ML estimates for possibly hypothetical materials (not first-principles results).

a solid solution of oxygen in aluminum at a temperature of 750 K was studied in ML-DFT-r2SCAN, where its free energy of grain boundary segregation equals -0.30 eV.
Within ML-DFT-r2SCAN, Ba in Rh at 850 K is found to have a free energy of grain boundary segregation of -2.13 eV.
a solid solution of nitrogen in cobalt at a temperature of 700 K was studied in ML-DFT-r2SCAN, where its free energy of grain boundary segregation equals -0.61 eV.
Within ML-DFT-r2SCAN, Mn in W at 900 K is found to have a free energy of grain boundary segregation of -0.62 eV.
Be in Cu at 900 K was studied in ML-DFT-r2SCAN, where its free energy of grain boundary segregation equals -0.39 eV.
Within ML-DFT-r2SCAN, a solid solution of nitrogen in rhodium at a temperature of 900 K is found to have a free energy of grain boundary segregation of -0.84 eV.
Within ML-DFT-r2SCAN, a solid solution of molybdenum in titanium at a temperature of 400 K is found to have a free energy of grain boundary segregation of -0.39 eV.
a solid solution of vanadium in nickel at a temperature of 400 K was studied in ML-DFT-r2SCAN, where its free energy of grain boundary segregation equals -0.20 eV.
a solid solution of iodine in platinum at a temperature of 500 K was studied in ML-DFT-r2SCAN, where its free energy of grain boundary segregation equals -1.06 eV.
a solid solution of yttrium in copper at a temperature of 650 K was studied in ML-DFT-r2SCAN, where its free energy of grain boundary segregation equals -1.43 eV.
a solid solution of fluorine in tantalum at a temperature of 550 K was studied in ML-DFT-r2SCAN, where its free energy of grain boundary segregation equals -1.44 eV.
a solid solution of osmium in platinum at a temperature of 550 K was studied in ML-DFT-r2SCAN, where its free energy of grain boundary segregation equals 0.01 eV.
Within ML-DFT-r2SCAN, a solid solution of iron in molybdenum at a temperature of 700 K is found to have a free energy of grain boundary segregation of -0.62 eV.
a solid solution of vanadium in palladium at a temperature of 800 K was studied in ML-DFT-r2SCAN, where its free energy of grain boundary segregation equals -0.07 eV.
a solid solution of sodium in aluminum at a temperature of 450 K was studied in ML-DFT-r2SCAN, where its free energy of grain boundary segregation equals -0.84 eV.
Cd in Au at 900 K was studied in ML-DFT-r2SCAN, where its free energy of grain boundary segregation equals -0.22 eV.